- CoNiS$_{3}$ (P4$_{2}$/m): ML-HSE06 + SOC electron density of states mass 1.57 m_e
- Fr$_{2}$NiH$_{6}$ (Fm$\bar{3}$m): ML-r2SCAN electron density of states mass 2.48 m_e
- Na$_{2}$ZrTi$_{2}$AgF$_{15}$ (Aea2): ML-r2SCAN electron density of states mass 20.2 m_e
- CdBiF$_{5}$ (C2/c): ML-r2SCAN electron density of states mass 1.69 m_e
- FrCo(TeO$_{4}$)$_{2}$ (R$\bar{3}$): ML-r2SCAN+U electron density of states mass 6.3 m_e
- Ba$_{2}$Ta$_{2}$O$_{7}$ (R$\bar{3}$): ML-r2SCAN electron density of states mass 3.5 m_e
- Rb$_{6}$Br$_{2}$Cl$_{3}$F (C2/m): ML-r2SCAN+rVV10 electron density of states mass 0.44 m_e
- KNpTiO$_{5}$ (C2/c): ML-r2SCAN+U electron density of states mass 4.5 m_e